Sc4PuN4 [R-3m] by ML-DFT (r2SCAN) => shear modulus 93 GPa
Au2LaRhO6 [P21/c] by ML-DFT (r2SCAN) => shear modulus 44.1 GPa